All values below are estimates from a machine-learned model of what the named method would give, not calculations or measurements. Some random noise has been added.

For ScGe (CrB type) on Si(110) with H at an interstitial site at the interface (remark: an idealized interface), the interface segregation energy (lowest-energy interface site minus semiconductor bulk site) at the ML-estimated r2SCAN level of theory is -1.0 eV.
If you need the segregation energy for amorphous Y0.9Hf0.1O1.55 on SiGe3(001) with a single S interstitial at the interface (remark: an idealized interface; a learned potential made the glass), ML-estimated r2SCAN gives about -0.9 eV.
For an interface between YB2 and Ge(001) containing an extra Cr atom between lattice sites (remark: an idealized interface), the interfacial dopant segregation energy expected from ML-estimated r2SCAN is about -2.21 eV.
The predicted interface segregation energy (lowest-energy interface site minus semiconductor bulk site) for an interface between Hf5Si3 and Ge(001) containing an interstitial Co atom (remark: an idealized interface), using ML-estimated r2SCAN, is -1.97 eV.
For reference, the ML-estimated r2SCAN segregation energy (best interface site versus semiconductor bulk, negative values favour pile-up) for the Ge_Si substitutional defect at the interface between Bi and Si(001) (remark: an idealized interface) is 0.0 eV.
Within ML-estimated r2SCAN, the energy of segregation (dopant at the optimal interface site minus dopant in the semiconductor) for N occupying one Si site at the interface that Si(001) forms with amorphous Al2Mg2O5 (remark: an idealized interface; a learned potential made the glass) comes to -1.5 eV.
Next is Ge on the Si sublattice at the Si(110) face beneath a layer of Ru (hcp) (remark: an idealized interface), where ML-estimated r2SCAN puts the segregation energy per atom (most stable interface position minus a position inside the semiconductor) at -0.19 eV.
For the MoSi2/Ge(110) interface with a substitutional Ga atom (remark: an idealized interface), we find the ML-estimated r2SCAN solute segregation energy (energy with the dopant at its preferred interface site less that with it in the semiconductor) to be 0.0 eV.
Our ML-estimated r2SCAN estimate of the interface segregation energy for the H_i defect at the boundary between Si(111) and a film of Zr5Si3 (remark: an idealized interface) is -1.9 eV.
Density functional theory with ML-estimated r2SCAN puts the solute segregation energy (energy with the dopant at its preferred interface site less that with it in the semiconductor) for a single Mn interstitial at the plane of contact between EuSi2 (ThSi2 type) and Si(001) (remark: an idealized interface) at -2.8 eV.
